Machine-learning estimates, not calculations

With estimated HSE06, we obtain for C at a site normally held by O next to the Cu_i defect in ferroelectric orthorhombic HfO2 a binding energy (Fermi level at mid-gap) of 1.42 eV.
With surrogate HSE06, we obtain for Se at an O site beside a Ge_Hf substitution in HfZrO4 (space group Pc) (an ordered alloy) a binding energy evaluated at the conduction band's bottom of 0.65 eV.
Calculations on carbon in place of one aluminum atom paired with selenium in place of one oxygen atom in α-Al2O3 with ML-estimated HSE06 yield a binding energy (positive if they attract) (C_Al(-3) + Se_O(0) + e⁻ → C_Al–Se_O(-4)) of 2.69 eV.
With ML-predicted HSE06 hybrid DFT, we obtain for vanadium (V, which isn't a vacancy) on Si's site next to interstitial Be in 4H-SiC (space group P63mc) a binding energy of the complex ((vanadium_Si-Beᵢ)•• formed from vanadium_Si× + Beᵢ••, energy cost of separating the pair) of 0.85 eV.
Calculations on an interstitial N atom and one Sb atom in place of a host Ga atom side by side in wurtzite GaN with estimated HSE06 yield a binding energy (Fermi level at the valence band's top) of -1.93 eV.